ML-DFT-r2SCAN gives a film of largely disordered Al3Sc on a-HfO2 (remark: a learned potential made the glass; this method failed a lab check) an effective gate work function φ_m,eff of 3.51 eV.

ML-DFT-r2SCAN gives a film of BaHf on a-ZrO2, interfacial oxygen 2 nm⁻² (remark: a learned potential made the glass; this method failed a lab check) an effective gate work function φ_m,eff of 3.47 eV.

ML-DFT-r2SCAN gives a film of Ta3Zr on a-HfSiO4 (remark: a learned potential made the glass; this method failed a lab check) an effective gate work function φ_m,eff of 4.00 eV.

ML-DFT-r2SCAN gives a film of CoRe on a-HfO2 (remark: a learned potential made the glass; this method failed a lab check) an effective gate work function φ_m,eff of 4.28 eV.

ML-DFT-r2SCAN gives a film of crystalline W3VC4 on a-SiO2 (remark: a learned potential made the glass; this method failed a lab check) an effective gate work function φ_m,eff of 4.32 eV.

ML-DFT-r2SCAN predicts that largely disordered Pt3Y on amorphous ZrO2 with 2 O/nm² between them (remark: a learned potential made the glass; this method failed a lab check) has an effective gate work function φ_m,eff of 4.55 eV.

ML-DFT-r2SCAN gives crystalline Mo3Co on amorphous ZrO2 with 7 O/nm² between them (remark: a learned potential made the glass; this method failed a lab check) an effective gate work function φ_m,eff of 4.46 eV.

ML-DFT-r2SCAN predicts that a film of crystalline Zn3Ca on a-Al2O3, interfacial oxygen 7 nm⁻² (remark: a learned potential made the glass; this method failed a lab check) has an effective gate work function φ_m,eff of 3.82 eV.

ML-DFT-r2SCAN gives a film of largely disordered Al3Zr on a-Al2O3 (remark: a learned potential made the glass; this method failed a lab check) an effective gate work function φ_m,eff of 3.64 eV.

ML-DFT-r2SCAN gives CdPt on amorphous ZrO2 (remark: a learned potential made the glass; this method failed a lab check) an effective gate work function φ_m,eff of 4.28 eV.

ML-DFT-r2SCAN gives a film of PdNi on a-HfO2 (remark: a learned potential made the glass; this method failed a lab check) an effective gate work function φ_m,eff of 4.63 eV.

ML-DFT-r2SCAN predicts that a film of MgTi on a-HfO2 (remark: a learned potential made the glass; this method failed a lab check) has an effective gate work function φ_m,eff of 3.34 eV.

ML-DFT-r2SCAN gives a film of Pb3Sr on a-Al2O3 (remark: a learned potential made the glass; this method failed a lab check) an effective gate work function φ_m,eff of 3.48 eV.

ML-DFT-r2SCAN predicts that a film of HfW on a-SiO2 (remark: a learned potential made the glass; this method failed a lab check) has an effective gate work function φ_m,eff of 3.77 eV.

ML-DFT-r2SCAN gives a film of NbRe on a-ZrO2 (remark: a learned potential made the glass; this method failed a lab check) an effective gate work function φ_m,eff of 3.96 eV.

ML-DFT-r2SCAN predicts that a film of TcMo on a-HfO2 (remark: a learned potential made the glass; this method failed a lab check) has an effective gate work function φ_m,eff of 3.95 eV.

ML-DFT-r2SCAN predicts that a film of crystalline Os on a-HfSiO4 (remark: a learned potential made the glass; this method failed a lab check) has an effective gate work function φ_m,eff of 4.95 eV.

ML-DFT-r2SCAN gives a film of PtPb on a-Al2O3 (remark: a learned potential made the glass; this method failed a lab check) an effective gate work function φ_m,eff of 4.17 eV.

ML-DFT-r2SCAN predicts that NiSc on amorphous HfO2 (remark: a learned potential made the glass; this method failed a lab check) has an effective gate work function φ_m,eff of 3.41 eV.

ML-DFT-r2SCAN gives largely disordered BaRu on amorphous SiO2 (remark: a learned potential made the glass; this method failed a lab check) an effective gate work function φ_m,eff of 2.79 eV.

ML-DFT-r2SCAN predicts that crystalline Ni3Al on amorphous SiO2 (remark: a learned potential made the glass; this method failed a lab check) has an effective gate work function φ_m,eff of 4.55 eV.

ML-DFT-r2SCAN gives Rh3Pt on amorphous Al2O3 (remark: a learned potential made the glass; this method failed a lab check) an effective gate work function φ_m,eff of 4.99 eV.

ML-DFT-r2SCAN predicts that a film of crystalline PdC on a-HfO2, interfacial oxygen 4.5 nm⁻² (remark: a learned potential made the glass; this method failed a lab check) has an effective gate work function φ_m,eff of 4.68 eV.

ML-DFT-r2SCAN predicts that C3Ta on amorphous Al2O3 (remark: a learned potential made the glass; this method failed a lab check) has an effective gate work function φ_m,eff of 4.22 eV.